Approximate values: calculated results with some random noise added.

Applied to Si0.03125Ge0.96875/Si0.4375Ge0.46875Sn0.09375 on Ge(110), approximate HSE06 + SOC gives the VBM of Si0.03125Ge0.96875 relative to Si0.4375Ge0.46875Sn0.09375 as about 0.28 eV.
The approximate hybrid DFT (HSE06) functional places the bulk-to-interface segregation energy ΔE_seg (GaAs bulk reference) for the Al0.5Ga0.5As/GaAs(001) heterojunction with an interfacial Sb_As defect (at a coverage of 1.56 × 10¹⁴ atoms cm⁻²) at about 0.0 eV.
Next is vacancy-mediated carbon diffusion on the nitrogen sublattice in zinc-blende BN (net charge 0), where approximate DFT (r2SCAN) puts the energy of the highest-lying transition state in which the impurity atom moves at about 6.84 eV.
For a vacancy–nitrogen defect pair (Va(O)–N(O)) in ordered Hf0.5Zr0.5O2 (Pc, modeled as an ordered alloy) (remark: the host may rearrange around N_O–v_O(+7); N_O–v_O(+7) may not be converged; N_O–v_O(+5) may not be converged; a level of N_O–v_O may be missing), we find the approximate hybrid DFT (HSE06) (+7/+5) level relative to the valence band maximum to be 0.74 eV.
For the CBM of Ag3PO4 relative to ZrO2 for the body-centered cubic Ag3PO4(100)/t-ZrO2(001) heterointerface, the approximate r2SCAN+rVV10 with HSE06 band edges value is about -2.0 eV.
The approximate DFT (r2SCAN) functional places the segregation energy from bulk Si for the H interstitial at the interface between the Si layer and the underlying Si0.75Ge0.25(001) (at a coverage of 0.83 × 10¹⁴ atoms cm⁻²) (remark: the alloy is an ordered stand-in) at about 0.00 eV.
Here the segregation energy from bulk Ge for Ge on (001)-oriented Si0.25Ge0.75 with Bi occupying Ge or Si lattice sites at the interface (at a coverage of 1.59 × 10¹⁴ atoms cm⁻²) (remark: the alloy is an ordered stand-in) is given by approximate hybrid DFT (HSE06) as about -0.03 eV.
When Al for Ge in plane 3 (site 4, with 3 Ge and 1 Si as neighbours) at a contact of amorphous Ti0.62(Si,Ge)0.38 on Si0.5Ge0.5, sample 2 is treated with approximate HSE06 + SOC, the E_seg relative to the bulk is -0.7 eV.
